Estimated by a model fitted to DFT

{"formula": "Pt(100) [Fm3̄m] on a ZnGa₂Se₄(001) [I4̄] substrate", "xc": "estimated r2SCAN+rVV10", "remark": "this method failed a lab check: work of separation", "W_sep [J/m^2]": 2.54}
{"formula": "TiAl(110) [P4/mmm] on a ZrB₂(101̄1) [P6/mmm] substrate", "xc": "estimated r2SCAN+rVV10", "W_sep [J/m^2]": 3.18}
{"formula": "Ti₃AlC(110) [Pm3̄m] on a Pd₃Sn(100) [Pm3̄m] substrate", "xc": "estimated r2SCAN+rVV10", "W_sep [J/m^2]": 4.54}
{"formula": "CuPd(110) bonded to HfSi₂(111)", "xc": "estimated r2SCAN+rVV10", "remark": "this method has passed no lab check, and failed one on pairs that react", "W_sep [J/m^2]": 3.72}
{"formula": "Nb₂O₅(100) [C2/c] on a BiNbO₄(010) [Pnna] substrate", "xc": "estimated r2SCAN+rVV10", "W_sep [J/m^2]": 0.87}
{"formula": "Al(111) [Fm3̄m] on a Cu₂SnTe₃(101) [Imm2] substrate", "xc": "estimated r2SCAN+rVV10", "W_sep [J/m^2]": 1.1}
{"formula": "ZrB₂(101̄1) [P6/mmm] on a HfB₂(0001) [P6/mmm] substrate", "xc": "estimated r2SCAN+rVV10", "W_sep [J/m^2]": 4.66}
{"formula": "Fm-3m Ac(111) on P63/mmc MoS2(0001)", "xc": "estimated r2SCAN+rVV10", "remark": "this method failed a lab check: work of separation", "W_sep [J/m^2]": 1.36}
{"formula": "HoRh(110) [Pm3̄m] on a CuGaS₂(101) [I4̄2d] substrate", "xc": "estimated r2SCAN+rVV10", "remark": "this method failed a lab check: work of separation", "W_sep [J/m^2]": 2.24}
{"formula": "Pm-3m YbHg(110) on P21/c As2Se3(010)", "xc": "estimated r2SCAN+rVV10", "remark": "this method failed a lab check: work of separation", "W_sep [J/m^2]": 1.79}
{"formula": "Pd₁₃Te₃(111) [Fd3̄m] on a Mg₄Nb₂O₉(0001) [P3̄c1] substrate", "xc": "estimated r2SCAN+rVV10", "remark": "this method failed a lab check: work of separation", "W_sep [J/m^2]": 1.2}
{"formula": "C2/c BiVO4(010) on P-31m SrSb2O6(10-12)", "xc": "estimated r2SCAN+rVV10", "W_sep [J/m^2]": 1.06}